Learned estimates of DFT results for known or invented materials.

We ran ML-r²SCAN+rVV10 on Sb0.59Se0.25Te0.16 glass (remark: a learned potential made the glass) and found that its formation energy per atom is -0.02 eV atom⁻¹. We ran ML-r²SCAN+rVV10 on amorphous Si62Al16Zn11B11 oxynitride with 47% N (remark: a learned potential made the glass) and found that its formation energy per atom is -1.91 eV atom⁻¹.